ML-r2SCAN predicts that TaPd3 on a BP(001) substrate has an interface energy of 1.18 J/m².
ML-r2SCAN predicts that V3Sb on a ZnO(000-1) substrate has an interface energy of -1.17 J/m².
ML-r2SCAN predicts that NbCrN on BP(110) has an interface energy of 0.95 J/m².
ML-r2SCAN gives Zr5Si3 on an O-terminated diamond(001) substrate an interface energy of -4.53 J/m².
ML-r2SCAN predicts that HfRh on β-Ga2O3(100) has an interface energy of -2.92 J/m².
ML-r2SCAN gives ScPd on Ge(110) an interface energy of 0.10 J/m².
ML-r2SCAN predicts that V3Pd on a ZnS(110) substrate has an interface energy of 0.76 J/m².
ML-r2SCAN predicts that FeGe on a 4H-SiC(0001) substrate has an interface energy of 2.21 J/m².
ML-r2SCAN gives YAg on an AlGaN2(000-1) substrate an interface energy of 0.11 J/m².
ML-r2SCAN gives Ta3Sn on a N-terminated diamond(001) substrate an interface energy of 2.45 J/m².
ML-r2SCAN predicts that Ta5As4 on a GaN(10-10) substrate has an interface energy of 1.53 J/m².
ML-r2SCAN gives Eu on an InGaP2(110) substrate an interface energy of -2.73 J/m².